Values estimated by a neural network for possibly hypothetical materials:

With ML-HSE06, on the structure from r²SCAN+U, we obtain for Ba2PuSbO6 in I4/m an electronic permittivity of 4.2.
With ML-hybrid DFT (HSE06), we obtain for MgTiO3 in Imma an electronic permittivity of 4.1.
With ML-DFT (r2SCAN), we obtain for FrNaS in P4/nmm an electronic permittivity by r2SCAN of 3.8.
With ML-DFT (r2SCAN), we obtain for CaO2 in R-3 an electronic permittivity by r2SCAN of 3.0.
With ML-DFT (r2SCAN), we obtain for Ba2Ca2BrN2Cl in P63/mmc an electronic permittivity by r2SCAN of 4.8.
Calculations on Sm3NSe3 in Pnma with ML-hybrid DFT (HSE06) yield an electronic permittivity of 6.8.
With ML-DFT (r2SCAN), we obtain for Ba3Hf2V2O12 in P2/c an electronic permittivity by r2SCAN of 4.4.
Calculations on LiAl4CuTe3S4 in Pcca with ML-DFT (r2SCAN) yield an electronic permittivity by r2SCAN of 5.5.